Machine-learning estimates (not first-principles results):

Task: estimate the ML-r2SCAN+rVV10 result for the Ga₂S homobilayer (remark: this method failed a lab check).
Answer: work of separation 0.359 J/m²

Q: What does ML-HSE06+SOC give for a Zn₀.₃₇₅Cd₀.₆₂₅S₀.₅₆₂₅Te₀.₄₃₇₅/Hg₀.₄₃₇₅Mg₀.₅₆₂₅S₀.₁₈₇₅Se₀.₈₁₂₅ heterostructure (substrate: Hg₀.₆₈₇₅Mg₀.₃₁₂₅Se(001)) (remark: this method failed a lab check)?
A: The hole barrier from the first layer into the second is 0.51 eV.

Q: What does ML-r2SCAN+rVV10 with HSE06 band edges give for K on Cd's site in K2CdThS4 (space group P2/m) (in the growth that favours it most) (remark: further charges may be stable)?
A: The formation energy with Fermi level in mid gap is 0.17 eV.

Task: estimate the ML-r²SCAN result for crystalline MoTa/a-Al₂O₃, interfacial oxygen 2 nm⁻² (remark: a learned potential made the glass).
Answer: unrelaxed work of separation 2.28 J/m²